None of the values below was calculated or measured; each is a machine-learned estimate of what the named method would yield. Some random noise has been added.

Method: surrogate hybrid DFT (HSE06); property: pairing energy for neutral pair from neutral constituents (energy released on pairing); structure: H on Ge's site next to interstitial Zr in diamond-cubic Ge (Fd-3m); value: about 3.1 eV.
The surrogate hybrid DFT (HSE06) data give the pairing energy (energy released on pairing) for neutral defects for the complex formed by a substitutional magnesium impurity at the silicon site and a substitutional tin impurity at the germanium site in zinc blende SiGe (chemically ordered alloy) as 0.0 eV.
The value we adopt for the surrogate hybrid DFT (HSE06) association energy for neutral defects (> 0 is attractive) of Ga<sub>Si</sub>-O<sub>Si</sub> in zinc-blende SiGe (F-43m, no. 216, ordered arrangement of the alloy atoms) is 0.92 eV.
For a defect pair of a Be dopant on a Si site and a S dopant on a Ge site (Be_Si–S_Ge) in zinc-blende SiGe (ordered arrangement of the alloy atoms), the binding energy (positive if they attract) (between neutral defects) expected from surrogate hybrid DFT (HSE06) is about 2.6 eV.
[surrogate hybrid DFT (HSE06)] The stepwise interstitial binding energy for a single Cr interstitial held at the vacancy-centred Se3V cluster in diamond-cubic Ge (Fd-3m) (remark: all defects neutral) is about 1.5 eV.
Property: complex binding energy for neutral pair from neutral constituents (> 0 is attractive); system: Mg on Ge's site next to Nb on Ge's site in diamond-cubic Ge (Fd-3m); surrogate hybrid DFT (HSE06) value: 1.8 eV.
Entry for a nearest-neighbor Hf(Si)–Liᵢ pair in zinc-blende Si₀.₅Ge₀.₅ (ordered mixed crystal): surrogate hybrid DFT (HSE06) complex binding energy (energy released on pairing) for neutral defects = about 0.01 eV.
Next is the Co interstitial held at the BiV cluster in elemental silicon, where surrogate hybrid DFT (HSE06) puts the interstitial trapping energy (energy before capture minus energy after, neutral charge states throughout) at about 3.00 eV.
The predicted binding energy of the complex for neutral defects (energy released on pairing) for F on Si's site next to interstitial Cu in diamond cubic Si (Fd-3m), using surrogate hybrid DFT (HSE06), is about 2.3 eV.
The surrogate hybrid DFT (HSE06) number for the E<sub>bind</sub> (isolated defects minus complex) for neutral pair from neutral constituents of Re on Si's site next to Re on Si's site in diamond cubic Si (Fd-3m) is about 1.7 eV.
Modelling the Ni–Cr complex (Ni_Ge–Cr_Si) in zinc-blende Si₀.₅Ge₀.₅ (#216, ordered mixed crystal) with surrogate hybrid DFT (HSE06), one finds that the complex binding energy for neutral defects (positive = bound) is 0.8 eV.
Result for the complex formed when an extra Sc atom between lattice sites joins a single Se2V defect in diamond cubic Si (Fd-3m) (remark: all defects neutral), surrogate hybrid DFT (HSE06) level, stepwise interstitial binding energy: 2.6 eV.
Note on a vacancy decorated with two Bi on adjacent substitutional sites in silicon (Si) after capturing one Nb atom in an interstitial position (remark: all defects neutral): interstitial trapping energy with surrogate hybrid DFT (HSE06) is 2.1 eV.
